# Estimates from a network trained on simulations for known or invented materials

## amorphous scandium tantalum lanthanum oxynitride (Sc0.62Ta0.19La0.19O0.676N0.676)
ML-r2SCAN results
remark: a learned potential made the glass
ε_s: 25.6

## amorphous Hf0.67Zr0.24Si0.09Ox
ML-r2SCAN results
remark: a learned potential made the glass
ε_s: 18.6

## amorphous silicon zinc oxynitride (Si0.78Zn0.22O1.024N0.504)
ML-r2SCAN results
remark: a learned potential made the glass
ε_s: 6.81

## amorphous S0.58As0.32P0.1
ML-r2SCAN results
remark: a learned potential made the glass
ε_s: 8.9